Within ML-r2SCAN, a neutral vacancy on the O sublattice (VO) in Hf7O16Zn2 (space group R-3, no. 148) (in the oxygen-rich limit) is found to have a unrelaxed formation energy of 6 eV.
Within ML-r2SCAN, a neutral vacancy on the O sublattice (VO) in Ba2OP2Zn2 (space group P3, no. 143) (in the oxygen-rich limit) is found to have a unrelaxed formation energy of 5.2 eV.
Within ML-r2SCAN+rVV10, a neutral Ge vacancy in PbGeBi2 (space group R3m) (Ge-rich) is found to have a unrelaxed formation energy of 0.7 eV.
Within ML-r2SCAN, a neutral vacancy on the Ru sublattice (VRu) in Ba3Ru (space group Cmcm, no. 63) (in the ruthenium-rich limit) is found to have a unrelaxed formation energy of 0.6 eV.
Within ML-r2SCAN+rVV10, a neutral vacancy on the Se sublattice (VSe) in CdGaSbSe (space group R3m, no. 160) (in the selenium-rich limit) is found to have a unrelaxed formation energy of 3.8 eV.
A neutral vacancy on the Se sublattice (VSe) in RuSeTi (space group P-62m, no. 189) (in the selenium-rich limit) was studied in ML-r2SCAN, where its unrelaxed formation energy equals 2.8 eV.
Within ML-r2SCAN, a neutral vacancy on the Mn sublattice (VMn) in Bi2Hf4Mn (space group I4/mcm, no. 140) (in the manganese-rich limit) is found to have a unrelaxed formation energy of 3.2 eV.
Within ML-r2SCAN, a neutral Ru vacancy in HfRu2Al2B (space group P4/mmm) (Ru-rich) is found to have a unrelaxed formation energy of 3.2 eV.
Within ML-r2SCAN, a neutral vacancy on the S sublattice (VS) in SW4 (space group P-421c, no. 114) (in the sulfur-rich limit) is found to have a unrelaxed formation energy of 2.7 eV.
A neutral vacancy on the Te sublattice (VTe) in SbTeTi (space group P213, no. 198) (in the tellurium-rich limit) was studied in ML-r2SCAN, where its unrelaxed formation energy equals 3.1 eV.
A neutral Mg vacancy in MgCa2Se3 (space group Cc) (Mg-rich) was studied in ML-r2SCAN, where its unrelaxed formation energy equals 6 eV.
Within ML-r2SCAN, a neutral vacancy on the Mn sublattice (VMn) in B20 GeMn (in the manganese-rich limit) is found to have a unrelaxed formation energy of 1.0 eV.
A neutral S vacancy in BaSr2ErCu3S6 (space group Cmcm) (S-rich) was studied in ML-r2SCAN+rVV10, where its unrelaxed formation energy equals 4.3 eV.
A neutral vacancy on the Te sublattice (VTe) in Gd6O12Te (space group R-3, no. 148) (in the tellurium-rich limit) was studied in ML-r2SCAN, where its unrelaxed formation energy equals 15 eV.
A neutral vacancy on the Sc sublattice (VSc) in Al10In3La2Lu2O30Sc3 (space group Cc, no. 9) (in the scandium-rich limit) was studied in ML-r2SCAN, where its unrelaxed formation energy equals 16 eV.
A neutral vacancy on the Ir sublattice (VIr) in BaIn2IrMg (space group P4/mmm, no. 123) (in the iridium-rich limit) was studied in ML-r2SCAN, where its unrelaxed formation energy equals 1.9 eV.